Machine-learning estimates, not calculations

crystal	functional	remark	result
Pt(100) on top of Zr5Al3C(0001)	surrogate r2SCAN+rVV10	-	separation work 5.6 J m⁻²
Ni2In3(10-10) on top of CuAu3(110)	surrogate r2SCAN+rVV10	-	separation work 2.7 J m⁻²
HfGe2(010) on top of BaO(100)	surrogate r2SCAN+rVV10	this method failed a lab check: work of separation	separation work 1.9 J m⁻²
Ba3P4(110) on top of rhombohedral BaTiO3(11-20)	surrogate r2SCAN+rVV10	-	separation work 1 J m⁻²
Zn(0001) on YTaO4(010) (M′-fergusonite structure)	surrogate r2SCAN+rVV10	this method failed a lab check: a work of adhesion's change between two substrates	ideal work of separation (W_sep) 0.5 J m⁻²
PaN(100) on top of Si(100)	surrogate r2SCAN+rVV10	this method failed a lab check: work of separation	separation work 2 J m⁻²
V2AlC(10-10) on top of Na(110)	surrogate r2SCAN+rVV10	-	separation work 0.9 J m⁻²
Sn(100) on top of AlInN2(100) [wurtzite (11-20)]	surrogate r2SCAN+rVV10	this method failed a lab check: work of separation	separation work 1.5 J m⁻²
SiS2(010) on top of SnO2(100)	surrogate r2SCAN+rVV10	-	separation work 0.3 J m⁻²
Mo2B(101) on top of MnS(100)	surrogate r2SCAN+rVV10	this method failed a lab check: work of separation	separation work 2.2 J m⁻²
NbO(110) (niobium monoxide type)/Al(001) interface	surrogate r2SCAN+rVV10	this method has passed no lab check, and failed one on pairs that react	ideal work of separation (W_sep) 2.8 J m⁻²
RuAl2(111) on top of ScPO4(110)	surrogate r2SCAN+rVV10	-	separation work 0.9 J m⁻²